## amorphous Ta78Si14Ge8 oxide
ML-r2SCAN with HSE06's shift results
remark: a learned potential made the glass; this method failed a lab check
estimated optical band gap (Tauc): 4.81 eV

## a-Ga19Ge3Ti53Se25
ML-r2SCAN with HSE06's shift results
remark: a learned potential made the glass; this method failed a lab check
estimated optical band gap (Tauc): 2.65 eV

## a-Hf0.55Zr0.45O1.333N0.444
ML-r2SCAN with HSE06's shift results
remark: a learned potential made the glass; this method failed a lab check
estimated optical band gap (Tauc): 3.59 eV

## amorphous 69.5Ta2O5–30.5TiO2 (mol%)
ML-r2SCAN with HSE06's shift results
remark: a learned potential made the glass; this method failed a lab check
estimated optical band gap (Tauc): 4.45 eV

## amorphous Si49Ca47Mg4 oxide
ML-r2SCAN with HSE06's shift results
remark: a learned potential made the glass; this method failed a lab check
estimated optical band gap (Tauc): 6.26 eV

## amorphous Hf74Al17Zr9 oxynitride with 19% N
ML-r2SCAN with HSE06's shift results
remark: a learned potential made the glass; this method failed a lab check
estimated optical band gap (Tauc): 4.00 eV

## amorphous 69.5Ta2O5–30.5WO3 (mol%)
ML-r2SCAN with HSE06's shift results
remark: a learned potential made the glass; this method failed a lab check
estimated optical band gap (Tauc): 4.28 eV

## a-Ga26Mg37Se28S9
ML-r2SCAN with HSE06's shift results
remark: a learned potential made the glass; this method failed a lab check
estimated optical band gap (Tauc): 1.95 eV

## a-As17Sb9S60Se14
ML-r2SCAN with HSE06's shift results
remark: a learned potential made the glass; this method failed a lab check
estimated optical band gap (Tauc): 1.83 eV

## amorphous 78.8ZrO2–21.2Ga2O3 (mol%)
ML-r2SCAN with HSE06's shift results
remark: a learned potential made the glass; this method failed a lab check
estimated optical band gap (Tauc): 5.10 eV

## amorphous 45.1TiO2–45.1SiO2–9.9Y2O3 (mol%)
ML-r2SCAN with HSE06's shift results
remark: a learned potential made the glass; this method failed a lab check
estimated optical band gap (Tauc): 4.44 eV

## amorphous 82HfO2–13MgO–5GeO2 (mol%)
ML-r2SCAN with HSE06's shift results
remark: a learned potential made the glass; this method failed a lab check
estimated optical band gap (Tauc): 5.45 eV

## amorphous Ti44Te38Si18 oxide
ML-r2SCAN with HSE06's shift results
remark: a learned potential made the glass; this method failed a lab check
estimated optical band gap (Tauc): 3.78 eV

## a-As18Ga9Te38S35
ML-r2SCAN with HSE06's shift results
remark: a learned potential made the glass; this method failed a lab check
estimated optical band gap (Tauc): 0.81 eV

## amorphous Si41Sr47Sb12
ML-r2SCAN with HSE06's shift results
remark: a learned potential made the glass; this method failed a lab check
estimated optical band gap (Tauc): 1.83 eV

## a-Si0.83Al0.17O0.202N1.142
ML-r2SCAN with HSE06's shift results
remark: a learned potential made the glass; this method failed a lab check
estimated optical band gap (Tauc): 4.71 eV

## a-Sb4Ge87Se9
ML-r2SCAN with HSE06's shift results
remark: a learned potential made the glass; this method failed a lab check
estimated optical band gap (Tauc): 0.37 eV

## amorphous Fe62Al38 oxide
ML-r2SCAN with HSE06's shift results
remark: a learned potential made the glass; this method failed a lab check
estimated optical band gap (Tauc): 3.97 eV

## amorphous 87.4GeO2–5.3Nb2O5–7.4PbO (mol%)
ML-r2SCAN with HSE06's shift results
remark: a learned potential made the glass; this method failed a lab check
estimated optical band gap (Tauc): 4.75 eV

## a-In11Se83S6
ML-r2SCAN with HSE06's shift results
remark: a learned potential made the glass; this method failed a lab check
estimated optical band gap (Tauc): 1.31 eV

## amorphous 78.5HfO2–14SiO2–5.9Sc2O3–1.6Al2O3 (mol%)
ML-r2SCAN with HSE06's shift results
remark: a learned potential made the glass; this method failed a lab check
estimated optical band gap (Tauc): 5.62 eV

## a-Ge38Si22Se40
ML-r2SCAN with HSE06's shift results
remark: a learned potential made the glass; this method failed a lab check
estimated optical band gap (Tauc): 0.98 eV

## a-Ga19Ta15S41Te25
ML-r2SCAN with HSE06's shift results
remark: a learned potential made the glass; this method failed a lab check
estimated optical band gap (Tauc): 1.25 eV

## a-Hf0.66Sc0.26Al0.08O0.915N0.61
ML-r2SCAN with HSE06's shift results
remark: a learned potential made the glass; this method failed a lab check
estimated optical band gap (Tauc): 3.48 eV